Estimates from a network trained on simulations for possibly hypothetical materials (not calculations).

Formula & Space group & Theory & Predicted smallest valence-to-conduction band separation at the same k-point [eV] \\
\hline
monoclinic K4FeO8 & C2/m, no. 12 & ML-HSE06 & 2.06 \\
Mg5P2Te2 & P-4m2 & ML-r2SCAN+rVV10 & 1.95 \\